Note: every value here is a machine-learned estimate of the named method's result; none was calculated or measured. Some random noise has been added.

If ML-r²SCAN+rVV10 is used for an interface holding Cr at 4.3 atoms per nm² between Sn(100) and Li2O(111) (remark: this method failed a lab check: a work of adhesion's change between two substrates), the resulting relaxed separation work (lower of the values for leaving the impurity on the film or on the substrate) is about 0.7 J/m².
If you need the binding energy (positive if they attract) (between neutral defects) for Ga on Ge's site next to Sr on Si's site in zinc-blende SiGe (F-43m, an ordered alloy), ML-HSE06 gives 0.8 eV.
The ML-HSE06 data give the binding energy for neutral pair from neutral constituents (energy cost of separating the pair) for interstitial B next to interstitial vanadium in Cu2O (Pn-3m) as 1.80 eV.
Checked the ML-r²SCAN segregation energy (negative when the best interface site is more stable than a site inside the semiconductor) for a substitutional As atom at the junction of Yb3Si5 (AlB2 type with ordered vacancies) and SiGe(100) (remark: an idealized interface) and got -1.87 eV.
For reference, the ML-r²SCAN work of separation (relaxed, with the impurity staying on whichever surface gives the lower energy) for an interface holding an amount of B equivalent to 2.33 ML between K(110) and TiN(110) (remark: not checked against measurements) is 1.4 J/m².
Going by ML-r²SCAN, the work of separation (relaxed separated slabs minus the joined interface, per unit area, with the impurity on its preferred side) for an interface holding a sheet density of 1.1e15 F atoms per cm² between Co(0001) and ScPO4(100) (remark: not checked against measurements) should be 0.01 J/m².
The entry for a substitutional P atom at the interface that Si(100) forms with a-Si0.9Ge0.1O2 (remark: an idealized interface; a learned potential made the glass) records the ML-r²SCAN best-site segregation energy (interface minus semiconductor interior) as about -0.7 eV.
System: Au(111) on Ta-terminated Ta2N(0001) with Mg impurities at 2.1e14 cm⁻² where the two meet (remark: this method has passed no lab check, and failed one on pairs that react); functional: ML-r²SCAN+rVV10; relaxed separation energy per unit area: about 3.7 J/m².
Going by ML-r²SCAN, the separation energy per unit area (after relaxation, impurity kept on the side that minimizes the energy) for the interface between Ru(0001) and Ti-terminated PbTiO3(100) containing 3.1e14 atoms/cm² of S (remark: not checked against measurements) should be 0.2 J/m².
